# Machine-learning estimates for real and hypothetical materials

[ML-PBEsol] AlCSbO₆ (space group I4): shear modulus G = 64 GPa
[ML-r²SCAN] FeSiPO (space group P1̄): shear modulus G = 29.8 GPa
[ML-r2SCAN+U] ZnTiMo(PO₄)₃ (space group R3c): shear modulus G = 50 GPa
[ML-r²SCAN] LiFe₉Ni₂SbTe₁₀ (space group P4/mmm): shear modulus G = 19.3 GPa
[ML-r2SCAN+D4] Sb₂AgSe (space group Cm): shear modulus G = 15.9 GPa
[ML-r²SCAN] La₁₀Ti₉Nb₆Zn₈Cu₁₁ (space group P4/mmm): shear modulus G = 30.5 GPa
[ML-r2SCAN+rVV10] SrInSbS (space group R3m): shear modulus G = 21.5 GPa
[ML-PBEsol] LaPrHo2Sb2P2 (space group I4/mmm): shear modulus G = 45.0 GPa
[ML-r2SCAN+rVV10] BaMgPtZn (space group R3m): shear modulus G = 18.1 GPa
[ML-r2SCAN+rVV10] W₂Co₂AlSb (space group I4̄2d): shear modulus G = 106 GPa
[ML-r2SCAN+rVV10] CaGe₂ (calcium digermanide) (space group R3̄m): shear modulus G = 42.1 GPa
[ML-r²SCAN] ordered Mg₀.₅Cd₀.₅TiO₃ (space group P4₂/nmc): shear modulus G = 101 GPa